Sample: HfBa<sub>7</sub>B<sub>6</sub>O<sub>18</sub>. Known ML-estimated volume per atom: 14.56 Å³ per atom.